Output of a DFT surrogate for real and hypothetical materials (not simulated directly).

SnPH10C10Br8N in Cc; ML-r2SCAN+rVV10; mean electron effective mass 3.2 m_e
Zr9Ga12Ru8N6 in P312; ML-DFT (r2SCAN); estimated band gap 0.00 eV
AuSn contact on Ge(110); ML-r2SCAN with HSE06 band edges (remark: this method failed a lab check); electron barrier 0.68 eV
Lu2LiKO4 in P6_3/mmc; ML-DFT (r2SCAN); bulk modulus 95 GPa
Zr7CeBa8O24 in Fmmm, (1 1 0) face; ML-DFT (r2SCAN); surface energy 1.21 J/m2
tetragonal ZrAl3(001)/layered antiperovskite Na4OI2(001) contact; ML-r2SCAN+rVV10 with HSE06 band edges (remark: this method failed a lab check); electron barrier 1.33 eV
crystalline Ta3MoN4 on amorphous Al2O3; ML-DFT (r2SCAN) (remark: a learned potential made the glass); unrelaxed work of separation 1.06 J/m²
Co13Ru3B2 in P6/mmm, B/Co site exchange, charge: 0; ML-DFT (r2SCAN); energy to exchange two nearby atoms 1.52 eV